Within ML-r²SCAN, the (2-1-13) surface of Ti3BSc in R-3 is found to have a work function of 3.7 eV.
Within ML-r2SCAN+rVV10, monolayer ZrS2 on Ti3C2Cl2 is found to have an unrelaxed work of adhesion of 0.2 J/m^2.
Within ML-r2SCAN+rVV10 with HSE06 band edges, 1L-WSSe (Se side down)/Ag(111) (remark: this method failed a lab check) is found to have a barrier height Φ_Bn of 0.7 eV.
Within ML-r²SCAN, Ca2PdIn3 in P63/mmc is found to have an estimated VBM–CBM gap of 0.0 eV.